# Properties predicted by machine learning for possibly hypothetical materials

In1 Ni2 Pd2 (Cmmm, #65) / ML-r²SCAN / shear elastic modulus 54 GPa
Ba10 O11 Ru1 (Immm, #71) / ML-r²SCAN / shear elastic modulus 38.2 GPa
La2 Rh1 Si1 (Amm2, #38) / ML-r²SCAN / shear elastic modulus 15.2 GPa
Ni3Au2Al2 (R-3m) / ML-r²SCAN / shear elastic modulus 42.6 GPa
As4 K1 Rh6 (P-6m2, #187) / ML-r²SCAN / shear elastic modulus 69 GPa
Ag5 B5 C10 Ca4 La4 (P4/mbm, #127) / ML-r²SCAN / shear elastic modulus 50 GPa
Al2 Ba1 O6 Zr1 (C2/c, #15) / ML-r²SCAN / shear elastic modulus 47.1 GPa
Ca1 Fe1 Gd1 O4 (I4mm, #107) / ML-r²SCAN+U / shear elastic modulus 79 GPa